Estimated by a model fitted to DFT

baddeleyite-type HfO2, phosphorus atom occupying a hafnium site beside boron replacing a hafnium atom | surrogate HSE06 (remark: shallow levels aren't counted) | -4/-5 thermodynamic level (from VBM): 5.67 eV